Estimates for ideal, clean interfaces

Compound & Functional & Remark & Work of separation [J/m²] \\
\hline
Pmmn CuTe(001) on Pmn21 AgCu2PS4(010) & ML-r2SCAN+rVV10 & this method failed a lab check: work of separation & 0.3 \\
Ir(111)/Sr-terminated SrZrO3(010) & ML-r2SCAN+rVV10 & this method failed a lab check: a work of adhesion's change between two substrates & 1.1 \\
I-42d MgGeAs2(110) deposited on Fm-3m MgO(100) & ML-r2SCAN+rVV10 & - & 0.3 \\
F-43m BN(100) on P42/nmc ZrO2(001) & ML-r2SCAN+rVV10 & - & 4.5 \\
Pnma BaI2(001) deposited on R-3m MgAl2Se4(0001) & ML-r2SCAN+rVV10 & - & 0.2 \\
P-62m TaN(10-10) deposited on P6/mmm TaB2(10-11) & ML-r2SCAN+rVV10 & - & 3.1 \\
Pt(111)/MoO2(−101) & ML-r2SCAN+rVV10 & this method has passed no lab check, and failed one on pairs that react & 1.1 \\
I4_1/amd YSi2(001) deposited on I4/mmm Th2N2Te(101) & ML-r2SCAN+rVV10 & this method failed a lab check: work of separation & 1.2 \\
Im-3m Ta(110) deposited on R-3m AgScO2(0001) & ML-r2SCAN+rVV10 & this method failed a lab check: work of separation & 2.5 \\
I4/mmm MoSi2(101) deposited on I4/mmm K2HgO2(001) & ML-r2SCAN+rVV10 & this method failed a lab check: work of separation & 0.7 \\
Mo(110)/Pb-terminated PbTiO3(100) & ML-r2SCAN+rVV10 & this method failed a lab check: a work of adhesion's change between two substrates & 1.2 \\
I4_1/amd Mo2N(001) deposited on Fm-3m ThSe(100) & ML-r2SCAN+rVV10 & - & 2.1 \\
Immm Na2PtO2(011) on R-3m RbTmS2(10-14) & ML-r2SCAN+rVV10 & - & 0.6 \\
NiAl(110)/rutile-structured SiO2(100) & ML-r2SCAN+rVV10 & this method failed a lab check: a work of adhesion's change between two substrates & 0.3 \\
P63/mmc Zr2InN(0001) on C2/c Ta2O5(100) & ML-r2SCAN+rVV10 & this method failed a lab check: work of separation & 3 \\
P4_2/mnm CrO2(100) deposited on R-3m Ti8C5(01-12) & ML-r2SCAN+rVV10 & - & 3.9 \\
Fm-3m CaF2(111) deposited on Cccm SrGa2Te4(010) & ML-r2SCAN+rVV10 & - & 0.3 \\
C2/c Pd5B2(100) deposited on Cmc2_1 Ge2ON2(100) & ML-r2SCAN+rVV10 & this method failed a lab check: work of separation & 3 \\
I-42d ZnGeP2(110) on Fm-3m Rb2S(110) & ML-r2SCAN+rVV10 & - & 0.8 \\
Fm-3m Tl2PtCl6(110) deposited on Fm-3m Mg2Sn(110) & ML-r2SCAN+rVV10 & - & 1.1 \\
P63/mmc Os(0001) on Im-3m Ta(110) & ML-r2SCAN+rVV10 & - & 6.1 \\
P6_3/mmc Pt2Si3(0001) deposited on P6_3/mmc YSF(0001) & ML-r2SCAN+rVV10 & this method failed a lab check: work of separation & 0.9 \\
P6/mmm ZrB2(0001) deposited on R-3c LaAlO3(0001) & ML-r2SCAN+rVV10 & this method failed a lab check: work of separation & 1.7 \\
P-6m2 MoC(10-11) deposited on P-3m1 PtSe2(0001) & ML-r2SCAN+rVV10 & - & 1.5 \\
I4_1/amd Sn(100) deposited on Fm-3m Ca(100) & ML-r2SCAN+rVV10 & - & 1.6 \\
Fm-3m SrCl2(110) on Fd-3m C(110) & ML-r2SCAN+rVV10 & - & 0.3 \\
Pnma SrNbO3(010) on Pm-3m TaIr3(110) & ML-r2SCAN+rVV10 & - & 3.3 \\
Fd-3m ScNi2(111) deposited on Pm-3m Ni3Ge(111) & ML-r2SCAN+rVV10 & - & 4.2 \\
P4/mmm BaNb4O6(100) deposited on P-3m1 Ag2F(10-10) & ML-r2SCAN+rVV10 & - & 2.4 \\
I4/mmm OsAl2(001) deposited on F-43m AlSb(110) & ML-r2SCAN+rVV10 & - & 1.4 \\
I-42m Zr3GeO8(001) on R-3m Bi2Se3(0001) & ML-r2SCAN+rVV10 & - & 0.3 \\
I4_1/a CaZnF4(101) deposited on P4_2/nmc ZrO2(001) & ML-r2SCAN+rVV10 & - & 1.3 \\